Surrogate-model predictions

{"formula": "monoclinic hafnium(IV) oxide", "case": "migration of the Br interstitial, q=+3", "xc": "surrogate r2SCAN meta-GGA", "migration barrier [eV]": 2.4}